Surrogate-model predictions

Within ML-estimated hybrid DFT (HSE06), a complex of a missing O atom and Co in an interstitial position (V_O–Co_i) in monoclinic HfO2 is found to have a pairing energy (positive means attraction) for V_O^2+ + Co_i^2+ → (V_O-Co_i)^4+ of -0.61 eV.